Estimates only: a machine-learned model predicted what each named method would give, and no value below is a calculation or measurement. Some random noise has been added.

For an interface between hafnium monosilicide (FeB type) and germanium(110) containing an extra Co atom between lattice sites (remark: an idealized interface), the segregation energy at the ML-predicted r²SCAN level of theory is -2.8 eV.
For the complex formed by a Ge substitutional on B and a Si substitutional on N in h-BN, the binding energy (positive if they attract) (between neutral defects) expected from ML-predicted HSE06 is 4.6 eV.
For Ag_W-Bi_Se in 2H-WSe2, the binding energy E_b (energy released on pairing) for neutral defects at the ML-predicted HSE06 level of theory is 0.45 eV.
Entry for antimony(0001) on C54-type titanium disilicide (001) with 1.78 ML of N trapped beneath the film (remark: this method has passed no lab check, and failed one on pairs that react): ML-predicted r2SCAN+rVV10 relaxed work of separation = 0.56 J/m2.
If ML-predicted r2SCAN+rVV10 is used for AgMg(110) on lanthanum scandate (100) with B impurities at 8.7e14 cm⁻² between them (remark: this method failed a lab check: a work of adhesion's change between two substrates), the resulting relaxed work of separation (cost per unit area of detaching the film, with the impurity on the more favourable face) is 1.2 J/m2.
The ML-predicted HSE06 prediction for the binding energy (positive if they attract) (between neutral defects) of Hf on La's site next to interstitial Ti in rhombohedral LaAlO3 (R-3c) is about 2.9 eV.
